Estimates, from a fitted model

Columns: ML-estimated formation enthalpy [eV/atom]; ML-estimated bulk modulus [GPa]; ML-estimated θ_D [K]; ML-estimated rigidity [GPa]; ML-estimated thermal conductivity [W/(m K)]
Rb2Ti6O13 = -3.2 120 515 61 2.23